Surrogate-model predictions

We ran surrogate HSE06 on the first-neighbour pair formed by the Sc_Si substitutional defect and the Cu interstitial in α-quartz SiO2 (remark: shallow levels aren't counted) and found that its transition level above valence band (+1/0) is 2.48 eV.
When an interstitial Cl atom as a nearest neighbour of S substituting for O in tetragonal SrTiO3 (I4/mcm) is calculated with surrogate HSE06 (remark: shallow levels aren't counted), the transition level above valence band (+7/+5) is 1.01 eV.
We ran ML-estimated HSE06 on F on Si's site next to Ga on Si's site in diamond cubic Si and found that its binding energy of the +2 complex is 2.1 eV.
We ran ML-estimated HSE06 on Nb on In's site next to W on In's site in bixbyite In2O3 (Ia-3) (remark: shallow levels aren't counted) and found that its location of ε(+4/+3) above the valence band edge is 2.27 eV.
We ran surrogate HSE06 on a vanadium interstitial defect next to substitutional Ta on the Ga site in monoclinic gallium(III) oxide (remark: shallow levels aren't counted) and found that its transition level above valence band (+5/+4) is 1.46 eV.
We ran estimated HSE06 on Si on Al's site next to interstitial Ni in wurtzite AlN and found that its binding energy when E_F lies at mid-gap is 0.2 eV.
We ran ML-HSE06 on the Li_Hf-Mg_Hf pair in polar orthorhombic HfO2 and found that its binding energy, neutral complex from neutral partners is 1.54 eV.
When I atom at an interstitial site carrying total charge +1 in fluorite CaF2 is calculated with surrogate HSE06, the migration barrier is 1.14 eV.
We ran ML-estimated HSE06 on the Ag_Ga-Se_N pair in wurtzite GaN (P63mc) and found that its binding energy (positive if they attract) (between neutral defects) is 3.28 eV.
We ran surrogate r2SCAN on the interstitial He atom [+2] in SiC (3C) and found that its energy barrier for diffusion (excluding formation) is 2.13 eV.
When Ru_int, q = +1 in diamond is calculated with surrogate r2SCAN, the hopping barrier for long-range diffusion is 1.93 eV.
We ran ML-predicted HSE06 on the C_S-Cl_S complex in zinc-blende ZnS (F-43m) and found that its complex binding energy with E_F at mid-gap is 1.01 eV.
We ran estimated HSE06 on a Be_i interstitial beside a Ge vacancy in zinc-blende SiGe (F-43m) (an ordered alloy) and found that its binding energy (Fermi level at the conduction band's bottom) is 2.21 eV.
We ran estimated HSE06 on the Lu_Al-Y_Al pair in α-Al2O3 and found that its binding energy of the complex formed via Lu_Al(0) + Y_Al(0) → Lu_Al–Y_Al(0) is 0.07 eV.
We ran estimated HSE06 on the Ga_Zr-V_Zr pair in monoclinic ZrO2 (P21/c) (remark: shallow levels aren't counted) and found that its (0/-1) level measured from the valence band maximum is 1.14 eV.
We ran ML-predicted HSE06 on sulfur in place of one phosphorus atom beside a lithium atom occupying an indium site in zinc-blende InP and found that its binding energy (positive if they attract) (Fermi level at mid-gap) is 1.04 eV.